The numbers that follow are not calculations or measurements: all are machine-learned estimates of what the specified method would give. Some random noise has been added.

Q: What is the surrogate HSE06 defect-pair binding energy (all species neutral, positive for attraction) for a single Au interstitial with the Sc_Si substitutional defect as its nearest neighbour in SiGe? A: about 2.8 eV.
As for an interface between amorphous Al0.6Si0.4O1.7 and Si(001) containing the Ag_i defect (remark: an idealized interface; a learned potential made the glass), the segregation energy (energy change on moving the dopant from inside the semiconductor to its most stable interface site) with surrogate r2SCAN comes out at about -1.69 eV.
[surrogate r2SCAN] The interfacial work of separation for the Na(110)-on-bixbyite-type Sc2O3(110) interface carrying 11.0 N atoms per square nanometre (remark: not checked against measurements) is 1.15 J/m².
For Sn(100) on Ta-ended aluminium diboride-type TaB2(0001) with an amount of O equivalent to 0.90 ML where the two meet (remark: not checked against measurements), surrogate r2SCAN gives the relaxed separation energy per unit area as 0.13 J/m².
Our surrogate HSE06 estimate of the pair binding energy for substitutional S on the Si site adjacent to interstitial Pd in SiGe, ordered as zinc blende (the real alloy is random) (remark: all defects neutral) is 0.9 eV.
According to surrogate HSE06, the pair binding energy for the first-neighbour pair formed by As on the O sublattice and one H atom in place of a host O atom in SnO2 (P42/mnm) (remark: all defects neutral) equals 0.5 eV.
The surrogate r2SCAN interfacial work of separation for baddeleyite-type ZrO2(-111) covered first with an amount of O equivalent to 0.44 ML and then with Ag(111) (remark: not checked against measurements) is 0.9 J/m².
Here the interstitial trapping energy (energy before capture minus energy after, neutral charge states throughout) for Ge containing the Na interstitial attached to a single GaV defect is given by surrogate HSE06 as 1.8 eV.
The table lists the surrogate r2SCAN segregation energy per atom (most stable interface position minus a position inside the semiconductor) for Ge on a host lattice site at the amorphous ScTaO4/Si(001) interface (remark: an idealized interface; a learned potential made the glass) as about -0.48 eV.
